# Neural-network predictions for possibly hypothetical materials

Crystal	Space group	Theory	Result
monoclinic CoNiBMoF10	No. 14	ML-r2SCAN+U shifted to the HSE06 gap	zero-frequency electronic refractive index 1.506
Sr5Ti5O13	P-1	ML-r2SCAN+U shifted to the HSE06 gap	Δn(λ → ∞) 0.48
monoclinic SrCaSc2O5	No. 11	ML-r2SCAN shifted to the HSE06 gap	RI at 589 nm 1.97
film of orthorhombic Bi2SiO5(100) on hexagonal K3Bi(0001)	-	ML-r2SCAN+rVV10	shortest nearest-neighbor distance across the interface 2.54 Å
monoclinic W2Mo5Cr	No. 10	ML-DFT (r2SCAN)	single-crystal elastic constant C33 446 GPa
tetragonal La3Y2Mg	No. 123	ML-DFT (r2SCAN)	lowest plasmon excitation energy 10.6 eV
orthorhombic Rb2Zr(AsO4)2	No. 36	ML-r2SCAN shifted to the HSE06 gap	predicted absorption onset relative to the band gap 0.417 eV
In0.3125Ga0.6875As0.0625Sb0.9375/In0.625Ga0.375As0.625Sb0.375 on Al0.5625Ga0.4375Sb(001)	-	ML-HSE06 + SOC	predicted band gap of In0.625Ga0.375As0.625Sb0.375 0.139 eV
monoclinic Mg10ScAgPt	No. 11	ML-DFT (r2SCAN)	abs. cross section per particle volume (small sphere in water, 400–700 nm) 13.8 μm²/μm³
AlP0.8125Sb0.1875/In0.5Al0.375Ga0.125P on GaAs(001)	-	ML-HSE06 + SOC	predicted band gap of AlP0.8125Sb0.1875 1.56 eV
cubic RbAg	No. 221	ML-hybrid DFT (HSE06)	sub-bandgap reflectance 0.162
GeSeTe	P-3m1	ML-r2SCAN+rVV10	vibrational free energy at 50 K 21.3 meV atom⁻¹